Calculated results with some random noise added

4H-SiC, -2 state of Se_Si bound to a nearest-neighbour Si vacancy by approximate r2SCAN => energy barrier for diffusion (excluding formation) (within the (0 0 1) plane) 5.35 eV
monoclinic HfO2, Al on Hf's site next to F on O's site by approximate HSE06 => ε(+1/0) above the valence band maximum 0.25 eV
wurtzite GaN, Sc in place of one Ga atom beside Mg in place of one Ga atom by approximate HSE06 => transition level above valence band (0/-1) -0.25 eV
α-Al2O3 (R-3c), N_O substitutional defect next to a single Zr atom replacing Al by approximate HSE06 => complex binding energy, N_O(-1) + Zr_Al(-1) → N_O–Zr_Al(-2) -0.6 eV
C (Fd-3m), single C vacancy next to Sn substituting for C by approximate HSE06 => binding energy of the complex formed via Sn_C(0) + v_C(+1) → Sn_C–v_C(+1) 9.53 eV
2H-MoS2 (P63/mmc), nearest-neighbor pair of phosphorus substituting for sulfur and a F_S substitution by approximate HSE06 => binding energy (positive if they attract) (between neutral defects) 1 eV
HfZrO4 (Pc), nearest-neighbour configuration of the V_O defect and Al on the Hf sublattice, an ordered alloy by approximate HSE06 => CBM-referenced depth of ε(0/-1) 0.67 eV
Y2O3 (Ia-3), interstitial Ni diffusion, bixbyite, charge 0 by approximate r2SCAN => migration energy (in all three dimensions) 1.61 eV
cubic Sc2O3 (Ia-3), N on O's site next to Zr on Sc's site by approximate HSE06 => transition level above valence band (0/-2) 5.5 eV
zinc-blende InP (F-43m), complex of a vacancy on the P sublattice and substitutional Mg on the In site at nearest-neighbour separation by approximate HSE06 => (+2/0) level measured from the valence band maximum 0.3 eV
monoclinic Ga2O3, Ti on Ga's site next to Zn on Ga's site by approximate HSE06 => equilibrium binding energy at the host's own trapped hole's level -0.29 eV
bulk hexagonal BN, B on N's site next to Be on B's site by approximate HSE06 => energy released by the reaction B_N(0) + Be_B(0) → B_N–Be_B(0) 1.65 eV
Y3Al5O12 (Ia-3d), interstitial C diffusion, garnet, charge -2 by approximate r2SCAN => migration barrier (in all three dimensions) 1.27 eV
wurtzite AlN (P63mc), substitutional sulfur on the nitrogen sublattice paired with a Ti_Al substitution by approximate HSE06 => binding energy (positive if they attract) (S_N(+1) + Ti_Al(0) → S_N–Ti_Al(+1)) 0.49 eV
rutile GeO2 (P42/mnm), Ge vacancy by approximate HSE06 (remark: v_Ge(0) can rearrange into a lower defect; the host may rearrange around v_Ge(0); the host may rearrange around v_Ge(-1); v_Ge can rearrange into a lower defect) => location of ε(0/-1) above the valence band edge 1.98 eV
monoclinic ZrO2, Ga substituting for Zr next to a Nb atom occupying a Zr site by approximate HSE06 (remark: the host may rearrange around Ga_Zr–Nb_Zr(+2); the host may rearrange around Ga_Zr(+1)) => energy lowering upon pairing, Ga_Zr(+1) + Nb_Zr(+1) → Ga_Zr–Nb_Zr(+2) -0.01 eV
zinc-blende ZnS (F-43m), complex of an Ag atom occupying a Zn site and a missing S atom by approximate HSE06 => thermodynamic +1/-1 level above the valence band 1.43 eV
hafnon (HfSiO4), Al occupying one Si site directly beside substitutional N on the O site by approximate HSE06 (remark: the host may rearrange around Al_Si–N_O(+2)) => transition level for +3/+2 relative to the VBM 2.14 eV
α-quartz SiO2, nearest-neighbor pair of C on the O site and B at a Si site by approximate HSE06 (remark: B_Si–C_O(+3) may not be converged; the host may rearrange around B_Si–C_O(+3)) => pair binding energy for a Fermi level at the valence band's top 5.37 eV
BAs, mobile interstitial Zn with charge +2, zinc-blende by approximate r2SCAN => migration barrier (in all three dimensions) 1.29 eV
InGaZnO4 (P2/m), nearest-neighbor pair of a Zn vacancy and N replacing an O atom, an ordered alloy by approximate HSE06 (remark: the host may rearrange around N_O–v_Zn(+5); N_O–v_Zn(+5) may not be converged; N_O–v_Zn(+3) can rearrange into a lower defect; the host may rearrange around N_O–v_Zn(+3); N_O–v_Zn can rearrange into a lower defect) => E(+5/+3) − E_VBM 1.01 eV
zinc-blende CdTe (F-43m), As_Te-Cl_Te complex by approximate HSE06 (remark: the host may rearrange around As_Te–Cl_Te(+2); the host may rearrange around As_Te(+1)) => pair binding energy at total charge +2 0.15 eV
c-Si, As_Si-Sb_Si pair by approximate HSE06 => binding energy at E_F = the conduction band's bottom 0.12 eV
zincite (ZnO), N_O-S_O complex by approximate HSE06 (remark: N_O–S_O can rearrange into a lower defect; the host may rearrange around N_O(+3)) => pair binding energy at total charge +3 0.73 eV